Q: What does ML-r2SCAN with HSE06 band edges give for Si (110) contacted by Sc3FeC4 (remark: this method failed a lab check)?
A: The n-type barrier height is 0.40 eV.

Task: estimate the ML-HSE06 result for a-Si0.63Mg0.2Y0.17O1.12N0.39 (remark: a learned potential made the glass).
Answer: predicted band gap including tail states 4.58 eV